Surrogate-model predictions

Task: estimate the surrogate DFT-HSE06 result for Y_Ga-Mn_Ga in wurtzite gallium nitride in No. 186.
Answer: binding energy (positive if they attract) (Fermi level at mid-gap) 0.24 eV

Task: estimate the surrogate DFT-HSE06 result for P_Zn-Nb_Zn in cubic zinc sulphide.
Answer: binding energy (positive if they attract) (Nb_Zn(+1) + P_Zn(-1) → Nb_Zn–P_Zn(0)) 0.89 eV

Q: What does estimated DFT-HSE06 give for Sn on Zn's site next to interstitial Ni in wurtzite ZnO in P63mc?
A: The binding energy (positive if they attract) (between neutral defects) is 0.54 eV.

Task: estimate the ML-DFT-HSE06 result for Co_i-V_Zr in HZO in No. 7 (an ordered alloy).
Answer: binding energy (positive if they attract) (v_Zr(-4) + Co_i(0) → v_Zr–Co_i(-4)) 1.42 eV

Task: estimate the surrogate DFT-HSE06 result for Zn_Si-In_Si in diamond cubic silicon.
Answer: binding energy (positive if they attract) (Fermi level at mid-gap) 0.84 eV

Q: What does estimated DFT-HSE06 give for Ni_i-Li_Ti in rutile titanium dioxide in No. 136?
A: The binding energy (positive if they attract) (Li_Ti(-3) + Ni_i(0) → Li_Ti–Ni_i(-3)) is 0.41 eV.

Q: What does estimated DFT-HSE06 give for Mg_Cu-Ga_Cu in cuprite copper(I) oxide?
A: The binding energy (positive if they attract) (between neutral defects) is -0.15 eV.

Task: estimate the estimated DFT-HSE06 result for Cl_C-As_C in 3C-silicon carbide in No. 216.
Answer: binding energy (positive if they attract) (As_C(+1) + Cl_C(+1) → As_C–Cl_C(+2)) -0.36 eV

Q: What does ML-estimated DFT-HSE06 give for Sn_Zn-Al_Ga in IGZO in No. 10 (an ordered alloy)?
A: The binding energy (positive if they attract) (Fermi level at the valence band's top) is 0.03 eV.

Task: estimate the estimated DFT-HSE06 result for Na_Hf-Ba_Hf in monoclinic hafnia in No. 14.
Answer: binding energy (positive if they attract) (Ba_Hf(0) + Na_Hf(-1) → Ba_Hf–Na_Hf(-1)) 1.96 eV

Task: estimate the surrogate DFT-HSE06 result for W on Al's site next to interstitial Fe in alpha-Al2O3 in R-3c.
Answer: binding energy (positive if they attract) (Fermi level at mid-gap) 0.13 eV

Q: What does estimated DFT-HSE06 give for C_i-Si_Ge in diamond-cubic germanium?
A: The binding energy (positive if they attract) (between neutral defects) is 0.52 eV.

Task: estimate the ML-predicted DFT-HSE06 result for F_O-C_O in hexagonal lanthana in No. 164.
Answer: binding energy (positive if they attract) (C_O(+2) + F_O(+1) → C_O–F_O(+3)) -0.18 eV

Q: What does ML-estimated DFT-HSE06 give for V_O-Be_Sr in tetragonal STO in No. 140?
A: The binding energy (positive if they attract) (Be_Sr(0) + v_O(+2) → Be_Sr–v_O(+2)) is 0.3 eV.

Q: What does surrogate DFT-HSE06 give for Ti_Ga-Na_Ga in β-gallium(III) oxide?
A: The binding energy (positive if they attract) (between neutral defects) is 3.21 eV.

Task: estimate the estimated DFT-HSE06 result for Mn_i-F_O in rutile tin dioxide in No. 136.
Answer: binding energy (positive if they attract) (F_O(+1) + Mn_i(+1) → F_O–Mn_i(+2)) -0.23 eV

Task: estimate the surrogate DFT-HSE06 result for Zr_Si-Re_Si in α-quartz silica in No. 154.
Answer: binding energy (positive if they attract) (Re_Si(+2) + Zr_Si(0) → Re_Si–Zr_Si(+2)) 0.29 eV

Task: estimate the estimated DFT-HSE06 result for H_i-P_Mg in rock-salt magnesium oxide.
Answer: binding energy (positive if they attract) (P_Mg(0) + H_i(-1) → P_Mg–H_i(-1)) 2.69 eV

Q: What does estimated DFT-HSE06 give for V_B-Ti_B in hexagonal boron nitride?
A: The binding energy (positive if they attract) (Ti_B(0) + v_B(-2) → Ti_B–v_B(-2)) is 3.27 eV.

Task: estimate the ML-predicted DFT-HSE06 result for C on Si's site next to Ti on Zr's site in ZrSiO4 in I41/amd.
Answer: binding energy (positive if they attract) (C_Si(-2) + Ti_Zr(-1) → C_Si–Ti_Zr(-3)) -0.21 eV

Q: What does surrogate DFT-HSE06 give for As_In-Al_In in zinc-blende indium phosphide in No. 216?
A: The binding energy (positive if they attract) (Al_In(0) + As_In(+1) → Al_In–As_In(+1)) is 0.02 eV.

Task: estimate the ML-estimated DFT-HSE06 result for Zn on In's site next to interstitial Li in bixbyite In2O3 in Ia-3.
Answer: binding energy (positive if they attract) (Zn_In(0) + Li_i(+1) → Zn_In–Li_i(+1)) 0.39 eV

Task: estimate the estimated DFT-HSE06 result for Be_i-La_Ca in fluorite calcium fluoride.
Answer: binding energy (positive if they attract) (La_Ca(+1) + Be_i(0) → La_Ca–Be_i(+1)) 0.38 eV

Q: What does estimated DFT-HSE06 give for S_N-Na_Al in wurtzite aluminum nitride?
A: The binding energy (positive if they attract) (Fermi level at the valence band's top) is 0.52 eV.